Compound, Space group, Case, Functional, Surface energy [J/m²]
tetragonal AgAlGeS4(100) surface, I-4, -, ML-r2SCAN, 0.54
monoclinic K8Ca4PdSe6O4(112) surface, C2/m, -, ML-r2SCAN, 0.40
orthorhombic CaZr2O2N2(210) surface, Pnma, -, ML-r2SCAN, 1.19
tetragonal PdMg4(121) surface, P42/m, -, ML-r2SCAN, 0.92
La3AlSn3, C2/m, (010) surface, ML-r²SCAN+rVV10, 0.98
Pt2HfAl, Cmcm, (010) surface, ML-r2SCAN, 1.88
tetragonal Te3Pt28Se(104) surface, P-4m2, -, ML-r²SCAN+rVV10, 1.40
hexagonal Y6MnTe2(11-21) surface, P-62m, -, ML-r²SCAN+rVV10, 1.03
triclinic Ca15La(CO3)(SeO3)15(100) surface, P1, -, ML-r2SCAN, 0.44
cubic Sc4FeCo3Sb4(110) surface, P-43m, -, ML-r²SCAN+rVV10, 1.59
NbCuGe, P4/nmm, (001) surface, ML-LDA, 2.01
monoclinic Cs7K4LiNb4Te16(011) surface, P21/m, -, ML-r²SCAN+rVV10, 0.24